Surrogate-model predictions (not calculations)

- Ba(110) on YOF(0001) (rhombohedral oxyfluoride structure): ML-r2SCAN+rVV10 (remark: this method failed a lab check) work of separation 0.4 J/m2
- Tl(0001) on top of V-terminated V3Si(111): ML-r2SCAN+rVV10 (remark: this method failed a lab check) work of separation 1.9 J/m2
- Ga(010) on top of Mo2C(110): ML-r2SCAN+rVV10 (remark: this method failed a lab check) work of separation 3.2 J/m2
- Ir(001) on top of TiSi-terminated Ti5Si3(0001): ML-r2SCAN+rVV10 (remark: this method failed a lab check) work of separation 5.6 J/m2
- CoAl(110) on top of MgAl2O4(001): ML-r2SCAN+rVV10 (remark: this method failed a lab check) work of separation 0.7 J/m2
- Mo(110) on top of TaN-terminated Ta2N(11−21): ML-r2SCAN+rVV10 (remark: this method failed a lab check) work of separation 4.7 J/m2
- RuAl(110) on top of Ta-terminated tungsten carbide-type TaN(10−11): ML-r2SCAN+rVV10 (remark: this method failed a lab check) work of separation 4.4 J/m2
- Ta(110) on top of SnO2(110): ML-r2SCAN+rVV10 (remark: this method failed a lab check) work of separation 3.5 J/m2